Rough figures, taken from calculations and perturbed at random

- ferroelectric orthorhombic HfO$_{2}$, Sr replacing Hf complexed with Ta replacing Hf: approximate HSE binding energy (Sr$_\text{Hf}$[2-] + Ta$_\text{Hf}$[1+] -> (Sr$_\text{Hf}$–Ta$_\text{Hf}$)[1-], energy cost of separating the pair) 0.66 eV